Output of a DFT surrogate

We ran ML-r2SCAN meta-GGA on Y₃Ni₄Sn₄ [Immm] and found that its reflectance (450 nm) is 40.5 %.

When TaPCoAu [Pmmm] is calculated with ML-r2SCAN meta-GGA, the reflectance (450 nm) is 48.6 %.

We ran ML-r2SCAN meta-GGA on Ir₃Si₂ [Pnma] and found that its reflectance (450 nm) is 48.3 %.

We ran ML-r2SCAN meta-GGA on La2Au [C2/m] and found that its reflectance (450 nm) is 62.3 %.

We ran ML-r2SCAN meta-GGA on YAu [Pm-3m] and found that its reflectance (450 nm) is 30.3 %.

We ran ML-r2SCAN meta-GGA on HfTiSn₂Ge₂Pt₁₆ [C2] and found that its reflectance (450 nm) is 58.8 %.

We ran ML-r2SCAN meta-GGA on Y₂Cu₃CdSi₄ [P-4m2] and found that its reflectance (450 nm) is 52.2 %.

We ran ML-r2SCAN meta-GGA on RuTaAl [Amm2] and found that its reflectance (450 nm) is 53.4 %.

We ran ML-r2SCAN meta-GGA on CoAg₆Cu₂ [P-6m2] and found that its reflectance (450 nm) is 68.0 %.

We ran ML-r2SCAN meta-GGA on SrScMgPt₂ [I-4m2] and found that its reflectance (450 nm) is 39.2 %.

When Y₄TaPt [P4/mmm] is calculated with ML-r2SCAN meta-GGA, the reflectance (450 nm) is 46.4 %.

When Mg₁₀Al₄VGa₁₀Ir₈ [C2/m] is calculated with ML-r2SCAN meta-GGA, the reflectance (450 nm) is 47.1 %.

We ran ML-r2SCAN meta-GGA on Mg₃TiCu₈ [P3m1] and found that its reflectance (450 nm) is 61.9 %.

When Y₂AsSe [R-3m] is calculated with ML-r2SCAN meta-GGA, the reflectance (450 nm) is 27.1 %.

When ErMgGa [I4/mmm] is calculated with ML-r2SCAN meta-GGA, the reflectance (450 nm) is 51.8 %.

We ran ML-r2SCAN+rVV10 on AlY₂As [R-3m] and found that its reflectance (450 nm) is 39.9 %.